compound	symmetry	case	functional	remark	result
Zr3Pd4Zn2	C2/m	-	ML-r2SCAN	-	predicted band gap 0.0 eV
glassy Na–Se–S (10 at.% Na, 40 at.% Se and 50 at.% S)	-	-	ML-r2SCAN+rVV10	a learned potential made the glass	Young's modulus 12 GPa
crystalline HfZrN2 gate electrode on HfSiO4, with 7 O/nm² at the interface	-	-	ML-r2SCAN	a learned potential made the glass	unrelaxed work of separation 3.2 J/m²
Bi2O2(SO4)	C2/c, monoclinic	lead dopant on a bismuth site	an ML model of the study of a defect (r2SCAN, against HSE06's band edges)	further charges may be stable	defect's formation energy in mid-gap, under the growth that favours it 0.0 eV
glassy In0.05Ge0.26Sb0.13Se0.56	-	-	ML-r2SCAN+rVV10	a learned potential made the glass	density 4.9 g/cm³
Cs2Mg2CdIn2Se7	P2_1, monoclinic	-	ML-vdW-DF3-opt2	-	predicted band gap 1.6 eV
Sr2NbN3	Cmc2_1, orthorhombic	-	ML-r2SCAN	-	static dielectric constant 11
Zn0.875Cd0.125Se/Al0.4375Ga0.5625Sb heterojunction on a (001) GaAs substrate	-	-	ML-HSE06 with spin–orbit coupling	this method failed a lab check	electron barrier from the first layer into the second 0.2 eV
HfCo2Bi	Pmma, orthorhombic	-	ML-r2SCAN	-	plasma energy in r2SCAN 3.2 eV
In0.0625Ga0.9375As/CdS0.5Se0.4375Te0.0625 heterojunction on a (001) InP substrate	-	-	ML-HSE06 with spin–orbit coupling	this method failed a lab check	hole barrier from the first layer into the second 0.9 eV
Pd2Si(10-10) grown on TaN(10-10) (P-62m), lattice match 2	-	-	ML-r2SCAN+rVV10	this method failed a lab check	work of separation 3.6 J/m²
ZnF2(100)/ilmenite-type CaSnO3(01-12) heterostructure	-	-	ML-r2SCAN+rVV10 with HSE06 band edges	-	valence offset (film less substrate) -1.1 eV
NaLi10In3O10	P42/m	-	ML-r2SCAN	-	formation energy -1.9 eV per atom
(112)-oriented CeGa4Si3 surface	P4/mmm, tetragonal	-	an ML model of the study of adsorption in HSE06+D4 (starting from r2SCAN+rVV10's structures)	-	adsorption energy of O by HSE06+D4 -1.0 eV
Co2PdO4	Imma, orthorhombic	-	ML-r2SCAN+U	-	shear modulus 57 GPa
NaZn3BSe5	P31m	-	ML-HSE06	-	predicted band gap 2.0 eV
KMoO3(OH)	P2_12_12_1, orthorhombic	hydrogen on the potassium site	ML-DD-RSH-CAM	further charges may be stable	transition level above valence band (+1/0) 4.9 eV
1L BiOBr contacted by Cu(111)	-	-	ML-r2SCAN+rVV10	-	unrelaxed work of separation 0.4 J/m²
MgS/In0.6875Al0.3125P heterojunction on a (001) GaAs substrate	-	-	ML-HSE06 with spin–orbit coupling	this method failed a lab check	hole barrier from the first layer into the second -2.1 eV
La2Se3 homobilayer	-	-	ML-r2SCAN+rVV10	this method failed a lab check	work of separation 0.31 J/m²
Ba2GeO4 (barium orthogermanate)	I-4, tetragonal	-	ML-r2SCAN, quasi-harmonic to first order	-	mean linear thermal expansion at 300 K by r2SCAN 12 10⁻⁶/K
glassy P0.65Si0.26Ti0.09O2.33	-	-	ML-r2SCAN with HSE06's shift	a learned potential made the glass; this method failed a lab check	predicted Tauc gap 4.5 eV
LiTlUS3	Cmcm	(111) surface	ML-r2SCAN+rVV10	-	ionization energy 4.2 eV
P63/mmc Tm(0001) on I41/a CaWO4(101)	-	-	ML-r2SCAN+rVV10	this method failed a lab check	work of separation 1.7 J/m²